Output of a DFT surrogate for known or invented materials (not simulated directly).

Calculations on melt-quenched amorphous hafnium aluminum tellurium oxide (Al/(Hf+Al+Te) = 0.15, Te/(Hf+Al+Te) = 0.15) with ML-r2SCAN with HSE06's shift (remark: a learned potential made the glass; this method failed a lab check) yield a predicted Tauc gap of 4.43 eV.

Calculations on interstitial S in Zn2SSe (Cm) (in the growth that favours it most) with ML-r2SCAN+rVV10 with HSE06 band edges (remark: further charges may be stable) yield a defect formation energy at mid-gap of 2.36 eV.

Calculations on the dilute limit of Mn doping in aluminium (Al) (P6₃/mmc) with ML-r2SCAN yield an enthalpy of dissolution of the solute from its elemental form of -0.52 eV.

Calculations on amorphous Zr48Si37Nb15 oxide with ML-r2SCAN (remark: a learned potential made the glass) yield an ε_s of 13.2.

With ML-r2SCAN, we obtain for ScCoSn (Pnma) a predicted electronic band gap of 0.00 eV.

Calculations on TlGe₂Br₆ (C2/m) with ML-r2SCAN+U+rVV10 yield a hole effective mass m_p* of 1.66 m0.

Calculations on YZr₂GaTe₄ (R3m) with ML-HSE06 yield a predicted electronic band gap of 0.00 eV.

With ML-r2SCAN, we obtain for Sr₃Sn₂PbF₁₈ (R-3) a high-frequency dielectric constant ε_∞ of 2.35.

Calculations on NbMnRu2 (Fm-3m) with ML-r2SCAN yield an enthalpy of formation of -0.32 eV per atom.

With ML-r2SCAN, we obtain for RbK2Ag3As2 (R-3m) a high-frequency dielectric constant ε_∞ of 7.47.

With ML-r2SCAN, we obtain for Lu₃Cu₁₀SnSe₂S₈ (Immm) a shear modulus of 33.7 GPa.

Calculations on Y₁₁Ni₅Bi₆P₃ (P4/mmm) with ML-PBEsol yield an electrical resistivity at 300 K of 72 μΩ cm.